Output of a DFT surrogate (not calculations).

At the ML-r²SCAN+rVV10 level, La5TiSe4 (space group Immm) shows a reflectance (633 nm) of 44 %.
According to ML-r²SCAN+rVV10, Ge2CuSb2 (space group C2/m) has a reflectance (633 nm) of 52 %.
According to ML-DFT (r2SCAN), tetragonal Hf3TiAu2 (space group P4mm, No. 99) has a reflectance (633 nm) of 54 %.
At the ML-DFT (r2SCAN) level, cubic Li2NiPdH6 (space group Fm-3m, No. 225) shows a reflectance (633 nm) of 56 %.
According to ML-DFT (r2SCAN), monoclinic Zr2Nb8Mo (space group C2/m, No. 12) has a reflectance (633 nm) of 60 %.
According to ML-DFT (r2SCAN), tetragonal BiPt2In4 (space group I41/a, No. 88) has a reflectance (633 nm) of 58 %.
According to ML-DFT (r2SCAN), tetragonal NiAu4Zn5 (space group P4/mmm, No. 123) has a reflectance (633 nm) of 71 %.
At the ML-DFT (r2SCAN) level, Li6PbBi (space group P4/mmm) shows a reflectance (633 nm) of 40 %.
At the ML-r²SCAN+rVV10 level, GeNb4Se8 (space group P63mc) shows a reflectance (633 nm) of 36 %.
According to ML-DFT (r2SCAN), rhombohedral Cu2Ni3PdAu2 (space group R-3m, No. 166) has a reflectance (633 nm) of 65 %.
According to ML-DFT (r2SCAN), tetragonal AlPtRuP2 (space group I-4m2, No. 119) has a reflectance (633 nm) of 47 %.
According to ML-DFT (r2SCAN), tetragonal ScZr2GaN (space group P4/mmm, No. 123) has a reflectance (633 nm) of 48 %.
According to ML-DFT (r2SCAN), Lu2Mg2Al7ZnAg2 (space group Cmmm) has a reflectance (633 nm) of 63 %.
According to ML-DFT (r2SCAN), monoclinic Zr4Ir2Zn3 (space group C2/m, No. 12) has a reflectance (633 nm) of 55 %.
According to ML-DFT (r2SCAN), SrAuCu2Ge (space group I4mm) has a reflectance (633 nm) of 58 %.
At the ML-DFT (r2SCAN) level, orthorhombic MgNiAl2 (space group Pnma, No. 62) shows a reflectance (633 nm) of 61 %.
At the ML-r²SCAN+rVV10 level, orthorhombic Pb3Se3S (space group Cmcm, No. 63) shows a reflectance (633 nm) of 37 %.
At the ML-DFT (r2SCAN) level, orthorhombic BaCaTiSe (space group Pmma, No. 51) shows a reflectance (633 nm) of 42 %.
According to ML-DFT (r2SCAN), cubic Pt7Si (space group Fm-3m, No. 225) has a reflectance (633 nm) of 68 %.
At the ML-DFT (r2SCAN) level, tetragonal MgMo2Rh3 (space group P4/mmm, No. 123) shows a reflectance (633 nm) of 65 %.
At the ML-DFT (r2SCAN) level, tetragonal BaNi4Ga2 (space group P42/mnm, No. 136) shows a reflectance (633 nm) of 60 %.
According to ML-DFT (r2SCAN), orthorhombic Co2Ir (space group Cmcm, No. 63) has a reflectance (633 nm) of 66 %.
At the ML-DFT (r2SCAN) level, monoclinic Y5Al5VIr13 (space group C2/m, No. 12) shows a reflectance (633 nm) of 57 %.
According to ML-DFT (r2SCAN), tetragonal Y2Ni3PdGe4 (space group P-4m2, No. 115) has a reflectance (633 nm) of 53 %.
According to ML-DFT (r2SCAN), orthorhombic BaCu (space group Pnma, No. 62) has a reflectance (633 nm) of 59 %.
According to ML-DFT (r2SCAN), tetragonal Rh3Ti5 (space group P4/mmm, No. 123) has a reflectance (633 nm) of 60 %.
According to ML-DFT (r2SCAN), Ti24Mn3Ga9Fe12Rh16 (space group P3m1) has a reflectance (633 nm) of 55 %.
At the ML-r²SCAN+rVV10 level, trigonal MgNi5As4 (space group P-3m1, No. 164) shows a reflectance (633 nm) of 55 %.
At the ML-DFT (r2SCAN) level, hexagonal AgSbTe3 (space group P63/mmc, No. 194) shows a reflectance (633 nm) of 61 %.
According to ML-DFT (r2SCAN), ScCu4MgAl2 (space group R-3m) has a reflectance (633 nm) of 59 %.
According to ML-DFT (r2SCAN), orthorhombic MgOsB4 (space group Pbam, No. 55) has a reflectance (633 nm) of 40 %.
At the ML-DFT (r2SCAN) level, orthorhombic Gd2AlZnPd2 (space group Pnma, No. 62) shows a reflectance (633 nm) of 60 %.